Ca$_{2}$ZrS$_{4}$ [Pbam] by ML-DFT-r2SCAN -> hole mass 0.85 m_e
Ta$_{7}$AlMo$_{6}$O$_{37}$ [Cmcm] by ML-DFT-r2SCAN -> hole mass 5.7 m_e